Surrogate-model predictions

crystal & functional & remark & result \\
\hline
aluminum carbide (0001) deposited on gallium arsenate (0001) & ML-estimated r2SCAN+rVV10 & - & ideal work of separation (W_sep) 1.25 J m⁻² \\
cobalt monogermanide (001) deposited on Ta2AlC(0001) & ML-estimated r2SCAN+rVV10 & - & ideal work of separation (W_sep) 4.56 J m⁻² \\
Cu3Au(100) deposited on VIr3(100) & ML-estimated r2SCAN+rVV10 & - & ideal work of separation (W_sep) 5.58 J m⁻² \\
ruthenium aluminide (110) deposited on lead fluoride (111) (fluorite type) & ML-estimated r2SCAN+rVV10 & this method failed a lab check: a work of adhesion's change between two substrates & separation work 0.98 J m⁻² \\
tetragonal germanium dioxide (100) deposited on Cu2CdSiTe4(001) & ML-estimated r2SCAN+rVV10 & - & ideal work of separation (W_sep) 0.38 J m⁻² \\
ScNiSb(110) deposited on copper indium diselenide (101) & ML-estimated r2SCAN+rVV10 & - & ideal work of separation (W_sep) 1.31 J m⁻² \\
Im-3m K(110) on Pm-3m HoTl(110) & ML-estimated r2SCAN+rVV10 & - & ideal work of separation (W_sep) 0.84 J m⁻² \\
calcium molybdate (001) deposited on magnesium sulfide (100) & ML-estimated r2SCAN+rVV10 & - & ideal work of separation (W_sep) 1.04 J m⁻² \\
niobium phosphide (103) deposited on Ca3SiO(100) & ML-estimated r2SCAN+rVV10 & this method failed a lab check: work of separation & ideal work of separation (W_sep) 1.35 J m⁻² \\
Fm-3m AcH2(110) on P63/mmc Be(0001) & ML-estimated r2SCAN+rVV10 & - & ideal work of separation (W_sep) 1.63 J m⁻² \\
aluminum phosphide (110) deposited on AlGaAs2(112) [zincblende (110)] & ML-estimated r2SCAN+rVV10 & - & ideal work of separation (W_sep) 2.06 J m⁻² \\
Fm-3m YH2(111) on P-3m1 MgI2(0001) & ML-estimated r2SCAN+rVV10 & this method failed a lab check: work of separation & ideal work of separation (W_sep) 0.21 J m⁻² \\
iron(110) deposited on barium bromide (001) & ML-estimated r2SCAN+rVV10 & this method failed a lab check: work of separation & ideal work of separation (W_sep) 0.66 J m⁻² \\
lanthanum oxysulfide (0001) deposited on cesium peroxide (011) & ML-estimated r2SCAN+rVV10 & - & ideal work of separation (W_sep) 0.18 J m⁻² \\
Fm-3m ZrB12(100) on Cmcm TiSi2(010) & ML-estimated r2SCAN+rVV10 & - & ideal work of separation (W_sep) 4.11 J m⁻² \\
BaAg2(011) deposited on scandium monogermanide (111) & ML-estimated r2SCAN+rVV10 & - & ideal work of separation (W_sep) 1.12 J m⁻² \\
I41md NbAs(001) on P63mc InN(10-10) & ML-estimated r2SCAN+rVV10 & this method failed a lab check: work of separation & ideal work of separation (W_sep) 3.4 J m⁻² \\
trinickel boride (001) deposited on NaRhO2(0001) & ML-estimated r2SCAN+rVV10 & this method failed a lab check: work of separation & ideal work of separation (W_sep) 1.27 J m⁻² \\
Ccce AuSn4(010) on Fm-3m LaBi(100) & ML-estimated r2SCAN+rVV10 & - & ideal work of separation (W_sep) 0.99 J m⁻² \\
Pm-3m UO3(110) on F-43m CdS(110) & ML-estimated r2SCAN+rVV10 & - & ideal work of separation (W_sep) 0.96 J m⁻² \\
titanium disilicide (111) (Fddd) deposited on tantalum(100) & ML-estimated r2SCAN+rVV10 & - & ideal work of separation (W_sep) 4.29 J m⁻² \\
zinc(0001) deposited on PtCoO2(11−20) (delafossite type) & ML-estimated r2SCAN+rVV10 & this method has passed no lab check, and failed one on pairs that react & separation work 2.2 J m⁻² \\
lanthanum monosulfide (100) deposited on palladium sulfide (001) & ML-estimated r2SCAN+rVV10 & this method failed a lab check: work of separation & ideal work of separation (W_sep) 2.4 J m⁻² \\
LaPt2(110) deposited on AuZn(110) & ML-estimated r2SCAN+rVV10 & - & ideal work of separation (W_sep) 2.59 J m⁻² \\
scandium fluoride (100) deposited on lithium hydroxide (001) & ML-estimated r2SCAN+rVV10 & - & ideal work of separation (W_sep) 0.15 J m⁻² \\
PdGa(100) deposited on gallium arsenide (100) & ML-estimated r2SCAN+rVV10 & this method failed a lab check: work of separation & ideal work of separation (W_sep) 1.35 J m⁻² \\
zirconium nitride (100) deposited on pentamolybdenum trisilicide (100) & ML-estimated r2SCAN+rVV10 & - & ideal work of separation (W_sep) 2.95 J m⁻² \\
Pm(0001) deposited on Nb3Pt(111) & ML-estimated r2SCAN+rVV10 & - & ideal work of separation (W_sep) 3.49 J m⁻² \\
platinum silicide (101) deposited on Hf5Al3N(0001) & ML-estimated r2SCAN+rVV10 & - & ideal work of separation (W_sep) 3.61 J m⁻² \\
NbRu(101) deposited on tantalum nitride (10-10) (P-6m2) & ML-estimated r2SCAN+rVV10 & - & ideal work of separation (W_sep) 3.38 J m⁻² \\
PrCd(110) deposited on molybdenum monocarbide (11-20) & ML-estimated r2SCAN+rVV10 & - & ideal work of separation (W_sep) 2.86 J m⁻² \\
I4/m Ti5Te4(110) on P42/nmc HfO2(001) & ML-estimated r2SCAN+rVV10 & this method failed a lab check: work of separation & ideal work of separation (W_sep) 1.02 J m⁻² \\